Estimated by a model fitted to DFT

1. cubic diamond (C), Pt atom occupying a C site next to Sn substituting for C: ML-HSE06 (remark: shallow levels aren't counted) transition level above valence band (0/-1) 3.23 eV
2. bulk hexagonal BN, Zr_B-C_i pair: ML-estimated HSE06 (remark: shallow levels aren't counted) location of ε(+2/+1) above the valence band edge 0.66 eV
3. θ-Al2O3, nearest-neighbor pair of Na on the Al site and a Ga_Al substitution: ML-HSE06 (remark: shallow levels aren't counted) (+1/0) level measured from the valence band maximum 0.41 eV
4. zinc-blende InP, complex of Li occupying one In site and the Li interstitial at nearest-neighbour separation: estimated HSE06 (remark: shallow levels aren't counted) E(0/-1) − E_VBM 0.02 eV
5. crystalline InGaZnO4, with Ga and Zn ordered in rows, complex of Si in place of one Zn atom and a V_Zn vacancy: ML-predicted HSE06 (remark: shallow levels aren't counted) +2/+1 charge-state transition energy above the VBM 0.59 eV
6. diamond cubic Si (space group Fd-3m), Pd in place of one Si atom next to Te replacing a Si atom: ML-predicted HSE06 (remark: shallow levels aren't counted) transition level above valence band (+1/0) 0.69 eV
7. tetragonal SrTiO3 (space group I4/mcm), Ba at a site normally held by Ti as a nearest neighbour of the Fe_Sr substitutional defect: surrogate HSE06 (remark: shallow levels aren't counted) +2/+1 level, VBM-referenced 0.33 eV
8. orthorhombic Si2N2O, substitutional Ge on the Si site adjacent to Se on the N sublattice: ML-estimated HSE06 (remark: shallow levels aren't counted) ε(-1/-3) referenced to the valence band edge 6.34 eV
9. monoclinic ZrO2, C occupying one Zr site paired with one Cr atom in an interstitial position at nearest-neighbour distance: ML-HSE06 (remark: shallow levels aren't counted) transition level above valence band (+3/+2) 1.87 eV
10. wurtzite AlN, Hf on Al's site next to Mn on Al's site: ML-estimated HSE06 (remark: shallow levels aren't counted) transition level above valence band (+1/0) 1.75 eV
11. HfZrO4 (space group Pc), gallium at a hafnium site next to a sulfur atom occupying an oxygen site, an ordered alloy: ML-predicted HSE06 (remark: shallow levels aren't counted) transition level for -1/-3 relative to the VBM 5.39 eV
12. α-quartz GeO2, 1NN complex of Ni occupying one Ge site with C occupying one Ge site: ML-estimated HSE06 (remark: shallow levels aren't counted) ε(+1/0) referenced to the valence band edge 0.93 eV
13. monoclinic HfO2 (space group P21/c), complex of a Lu_Hf substitution and substitutional Sn on the Hf sublattice: ML-HSE06 (remark: shallow levels aren't counted) location of ε(-1/-3) above the valence band edge 4.73 eV
14. 3C-SiC (space group F-43m), Lu on C's site next to a vacancy of Si: ML-estimated HSE06 (remark: shallow levels aren't counted) thermodynamic charge transition level (+1/0) from the valence band 1.44 eV
15. β-Si3N4 (space group P63/m), Si on N's site next to Zn on Si's site: surrogate HSE06 (remark: shallow levels aren't counted) ε(0/-1) referenced to the valence band edge 2.74 eV
16. monoclinic Ga2O3, nearest-neighbor pair of Mo at a Ga site and substitutional Fe on the Ga sublattice: ML-HSE06 (remark: shallow levels aren't counted) (+1/0) level measured from the valence band maximum 3.05 eV
17. MgO (space group Fm-3m), V_Mg-F_i pair: ML-HSE06 (remark: shallow levels aren't counted) transition level above valence band (-1/-2) 2.45 eV
18. quartz (SiO2) (space group P3221), nearest-neighbor pair of a F interstitial and Sr in place of one Si atom: ML-predicted HSE06 (remark: shallow levels aren't counted) position of the +1/0 level above the VBM 1.72 eV
19. wurtzite GaN, Ta on Ga's site next to Ti on Ga's site: surrogate HSE06 (remark: shallow levels aren't counted) location of ε(+1/0) above the valence band edge 2.97 eV
20. diamond-cubic Ge, complex of the Cr_i defect and substitutional N on the Ge site at nearest-neighbour separation: ML-estimated HSE06 (remark: shallow levels aren't counted) (+1/0) level measured from the valence band maximum 0.37 eV
21. B4 ZnO, V_Zn defect and substitutional Ni on the Zn site side by side: estimated HSE06 (remark: shallow levels aren't counted) +1/0 thermodynamic level (from VBM) 0.4 eV
22. hafnon (HfSiO4), B_Hf-Br_O pair: ML-HSE06 (remark: shallow levels aren't counted) (0/-2) level measured from the valence band maximum 5.77 eV
23. rhombohedral LaAlO3 (space group R-3c), substitutional N on the O sublattice next to Na replacing an Al atom: surrogate HSE06 (remark: shallow levels aren't counted) -2/-3 ionization level above the VBM 2.76 eV
24. bixbyite In2O3 (space group Ia-3), C on In's site next to interstitial vanadium (V, which isn't a vacancy): estimated HSE06 hybrid DFT (remark: shallow levels aren't counted) double donor level (2+/1+) above E_v 2.24 eV
25. cubic ZnSe, one Sn atom in place of a host Zn atom adjacent to one N atom in an interstitial position: surrogate HSE06 (remark: shallow levels aren't counted) position of the +2/+1 level above the VBM 0.03 eV
26. wurtzite BeO (space group P63mc), nearest-neighbor pair of S in place of one O atom and Ge at a Be site: surrogate HSE06 (remark: shallow levels aren't counted) transition level above valence band (-2/-4) 9.44 eV
27. ceria (CeO2), Be at a Ce site paired with Mo in place of one Ce atom: surrogate HSE06 (remark: shallow levels aren't counted) (-2/-3) level measured from the valence band maximum 3.42 eV
28. SiGe, ordered as zinc blende (the real alloy is random), single Ag atom replacing Ge and the Fe_i defect side by side: ML-estimated HSE06 (remark: shallow levels aren't counted) thermodynamic 0/-1 level above the valence band 0.56 eV
29. 2H-WSe2, complex of P replacing a W atom and a Ti atom occupying a W site: estimated HSE06 (remark: shallow levels aren't counted) transition level above valence band (0/-1) 0.2 eV